# Machine-learning estimates for materials that may not exist (not first-principles results)

When Fm-3m CoSi2(110) on P4/nmm SnO(001) is calculated with ML-r2SCAN+rVV10 with HSE06 band edges (remark: this method failed a lab check), the electron barrier is -0.15 eV.
We ran ML-r2SCAN+rVV10 with HSE06 band edges on the Fe3O4 (100)/SiC2N4 (100) interface (remark: this method failed a lab check) and found that its electron barrier is 3.05 eV.
We ran ML-r2SCAN+rVV10 with HSE06 band edges on the TiB2 (0001)/hexagonal GaN (0001)A interface, coincidence cell 3 (remark: this method failed a lab check) and found that its electron barrier is 1.45 eV.
We ran ML-r2SCAN+rVV10 with HSE06 band edges on the Al (111)/ZnSnP2 (110) interface (remark: this method failed a lab check) and found that its electron barrier is 0.81 eV.
When Pa-3 CoS2(100) on P212121 As2O5(100), fit 2 is calculated with ML-r2SCAN+rVV10 with HSE06 band edges (remark: this method failed a lab check), the electron barrier is 0.21 eV.
When the TiRe (110)/NaCl (100) interface is calculated with ML-r2SCAN+rVV10 with HSE06 band edges (remark: this method failed a lab check), the electron barrier is 1.81 eV.
We ran ML-r2SCAN+rVV10 with HSE06 band edges on the YbSi2 (10-11)/NaCl (100) interface, coincidence cell 2 (remark: this method failed a lab check) and found that its electron barrier is 2.15 eV.
When Im-3m Ir3Ge7(100) on Pnma CaZrO3(010) is calculated with ML-r2SCAN+rVV10 with HSE06 band edges (remark: this method failed a lab check), the electron barrier is 2.01 eV.
We ran ML-r2SCAN+rVV10 with HSE06 band edges on the Pd3S (001)/ZnCN2 (110) interface, coincidence cell 2 (remark: this method failed a lab check) and found that its electron barrier is 2.92 eV.
We ran ML-r2SCAN+rVV10 with HSE06 band edges on the MoSi2 (101)/cubic ZnS (110) interface (remark: this method failed a lab check) and found that its electron barrier is 1.15 eV.
We ran ML-r2SCAN+rVV10 with HSE06 band edges on the Mo2B (001)/BAs (110) interface (remark: this method failed a lab check) and found that its electron barrier is 1.20 eV.
We ran ML-r2SCAN+rVV10 with HSE06 band edges on P4/mbm Ta3B2(111) on Pnna GeAsSe(001) (remark: this method failed a lab check) and found that its electron barrier is 1.29 eV.
We ran ML-r2SCAN+rVV10 with HSE06 band edges on the Pd5B2 (201)/Y2GeO5 (20-1) interface (remark: this method failed a lab check) and found that its electron barrier is 2.18 eV.
When the TbTe (100)/AlInP2 (100) [zincblende (110)] interface is calculated with ML-r2SCAN+rVV10 with HSE06 band edges (remark: this method failed a lab check; 4f levels left out), the electron barrier is 0.94 eV.
We ran ML-r2SCAN+rVV10 with HSE06 band edges on P42/mnm RuO2(100) on P-3m1 MgO2H2(0001) (remark: this method failed a lab check) and found that its electron barrier is 5.45 eV.
We ran ML-r2SCAN+rVV10 with HSE06 band edges on the TaMoN (001)/Cs2O (0001) interface (remark: this method failed a lab check) and found that its electron barrier is 1.50 eV.
We ran ML-r2SCAN+rVV10 with HSE06 band edges on P-6m2 MoP(10-10) on P42/mnm MgF2(100) (remark: this method failed a lab check) and found that its electron barrier is 3.68 eV.
When Fm-3m Au(111) on P42/m PdS(100) is calculated with ML-r2SCAN+rVV10 with HSE06 band edges (remark: this method failed a lab check), the electron barrier is -0.07 eV.
We ran ML-r2SCAN+rVV10 with HSE06 band edges on the Mo3Ga (100)/MgSe2 (100) interface (remark: this method failed a lab check) and found that its electron barrier is 1.62 eV.
When the Yb (100)/WO3 (001) interface is calculated with ML-r2SCAN+rVV10 with HSE06 band edges (remark: this method failed a lab check), the electron barrier is -0.92 eV.
We ran ML-r2SCAN+rVV10 with HSE06 band edges on the Ag (111)/Bi4Si3O12 (110) interface (remark: this method failed a lab check) and found that its electron barrier is 2.03 eV.
We ran ML-r2SCAN+rVV10 with HSE06 band edges on the Ta3Al2C (100)/Y3TaO7 (010) interface, coincidence cell 2 (remark: this method failed a lab check) and found that its electron barrier is 1.05 eV.
We ran ML-r2SCAN+rVV10 with HSE06 band edges on the Ni3Se2 (01-12)/BaSe3 (100) interface (remark: this method failed a lab check) and found that its electron barrier is 0.88 eV.
When the hexagonal YSi2 (10-11)/hexagonal BN (0001) interface is calculated with ML-r2SCAN+rVV10 with HSE06 band edges (remark: this method failed a lab check), the electron barrier is 2.39 eV.